README: all listed values are machine-learned estimates of what the stated method would give and should not be cited as calculations or measurements. Some random noise has been added.

When zinc at an interstitial site at the SiGe(001) face beneath a layer of Gd (remark: an idealized interface) is treated with ML-predicted r2SCAN, the minimum segregation energy (interface minus semiconductor interior, at the most favourable site) is -2.2 eV.
Evaluating the trapping energy (energy released when the neutral cluster binds one more neutral interstitial) for the zirconium interstitial trapped by a dopant-vacancy complex of composition In2V in Ge with ML-predicted HSE06 gives 1.9 eV.
For the C_i defect at the plane of contact between Ta3Sn and Si(111) (remark: an idealized interface), the best-site segregation energy at the ML-predicted r2SCAN level of theory is about -2.5 eV.
For reference, the ML-predicted r2SCAN+rVV10 relaxed work of separation (cost per unit area of detaching the film, with the impurity on the more favourable face) for the Cd(0001)-on-HfO2(001) (tetragonal zirconia type) interface carrying 7.9e14 atoms/cm² of oxygen (remark: this method failed a lab check: a work of adhesion's change between two substrates) is about 0.7 J m-2.
Density functional theory with ML-predicted r2SCAN puts the interfacial work of separation for the Cr(110)-on-rock salt-structured KCl(110) interface carrying boron at a coverage of 0.17 ML (remark: not checked against measurements) at about 0.2 J m-2.
ML-predicted r2SCAN puts the best-site segregation energy (interface minus semiconductor interior) for a single molybdenum interstitial in the interfacial region of YSn3/SiGe(001) (remark: an idealized interface) at about -1.35 eV.
For reference, the ML-predicted HSE06 binding energy (positive if they attract) (between neutral defects) for As on Hf's site next to interstitial B in HfZrO4 (Pc, an ordered alloy) is about 3.0 eV.
Applied to Ta2B on Si(110) with germanium substituting for Si at the interface (remark: an idealized interface), ML-predicted r2SCAN gives the segregation energy per dopant atom as -0.3 eV.
Within the ML-predicted r2SCAN approximation, the segregation energy (minimum dopant energy over interface sites minus its energy within the semiconductor) for arsenic occupying one Si site in the interfacial region of CaGe (CrB type)/Si(001) (remark: an idealized interface) takes the value about -1.52 eV.
